Approximate values from a learned model:

[ML-r²SCAN] Ca₂LaAgPd₃Au₂ (Pm, No. 6): shear modulus = 27.2 GPa